Neural-network predictions for possibly hypothetical materials (not simulated directly):

According to ML-r2SCAN, copper containing dissolved mercury at 800 kelvin has a Gibbs energy of GB segregation of -0.51 eV.
According to ML-r2SCAN, cobalt containing dissolved palladium at 650 kelvin has a Gibbs energy of GB segregation of -0.31 eV.
At the ML-r2SCAN level, rhodium containing dissolved phosphorus at 600 kelvin shows a Gibbs energy of GB segregation of -1.48 eV.
At the ML-r2SCAN level, aluminum containing dissolved vanadium at 450 kelvin shows a Gibbs energy of GB segregation of -0.23 eV.
At the ML-r2SCAN level, B in Mo at 800 K shows a Gibbs energy of GB segregation of -2.91 eV.
At the ML-r2SCAN level, aluminum containing dissolved sodium at 800 kelvin shows a Gibbs energy of GB segregation of -0.76 eV.
At the ML-r2SCAN level, palladium containing dissolved sulfur at 400 kelvin shows a Gibbs energy of GB segregation of -1.16 eV.
At the ML-r2SCAN level, aluminum containing dissolved fluorine at 850 kelvin shows a Gibbs energy of GB segregation of -0.72 eV.
According to ML-r2SCAN, Rh in Co at 600 K has a Gibbs energy of GB segregation of -0.23 eV.
According to ML-r2SCAN, H solute in hcp Co at 450 K has a Gibbs energy of GB segregation of -0.19 eV.
At the ML-r2SCAN level, C in Pt at 450 K shows a Gibbs energy of GB segregation of -0.39 eV.
At the ML-r2SCAN level, nickel containing dissolved chromium at 400 kelvin shows a Gibbs energy of GB segregation of -0.20 eV.
According to ML-r2SCAN, nickel containing dissolved magnesium at 800 kelvin has a Gibbs energy of GB segregation of -0.55 eV.
According to ML-r2SCAN, palladium containing dissolved molybdenum at 600 kelvin has a Gibbs energy of GB segregation of -0.17 eV.
At the ML-r2SCAN level, I in Ag at 550 K shows a Gibbs energy of GB segregation of -0.64 eV.
According to ML-r2SCAN, tantalum containing dissolved zinc at 800 kelvin has a Gibbs energy of GB segregation of -0.81 eV.
According to ML-r2SCAN, F in Pt at 550 K has a Gibbs energy of GB segregation of -0.65 eV.
At the ML-r2SCAN level, molybdenum containing dissolved sodium at 750 kelvin shows a Gibbs energy of GB segregation of -1.13 eV.
According to ML-r2SCAN, titanium containing dissolved copper at 750 kelvin has a Gibbs energy of GB segregation of -0.41 eV.
According to ML-r2SCAN, platinum containing dissolved potassium at 500 kelvin has a Gibbs energy of GB segregation of -1.33 eV.
According to ML-r2SCAN, ruthenium containing dissolved magnesium at 900 kelvin has a Gibbs energy of GB segregation of -0.56 eV.
At the ML-r2SCAN level, Bi solute in hcp Co at 550 K shows a Gibbs energy of GB segregation of -0.96 eV.
According to ML-r2SCAN, aluminum containing dissolved barium at 850 kelvin has a Gibbs energy of GB segregation of -2.20 eV.
According to ML-r2SCAN, copper containing dissolved manganese at 450 kelvin has a Gibbs energy of GB segregation of -0.24 eV.
According to ML-r2SCAN, silver containing dissolved chlorine at 500 kelvin has a Gibbs energy of GB segregation of -0.51 eV.
According to ML-r2SCAN, copper containing dissolved bismuth at 450 kelvin has a Gibbs energy of GB segregation of -1.05 eV.
According to ML-r2SCAN, Sn in Ta at 900 K has a Gibbs energy of GB segregation of -0.43 eV.
At the ML-r2SCAN level, cobalt containing dissolved molybdenum at 600 kelvin shows a Gibbs energy of GB segregation of -0.28 eV.
According to ML-r2SCAN, aluminum containing dissolved nitrogen at 850 kelvin has a Gibbs energy of GB segregation of -0.32 eV.
According to ML-r2SCAN, Te in Co at 650 K has a Gibbs energy of GB segregation of -0.85 eV.
At the ML-r2SCAN level, nickel containing dissolved tantalum at 650 kelvin shows a Gibbs energy of GB segregation of -0.51 eV.
According to ML-r2SCAN, titanium containing dissolved molybdenum at 650 kelvin has a Gibbs energy of GB segregation of -0.41 eV.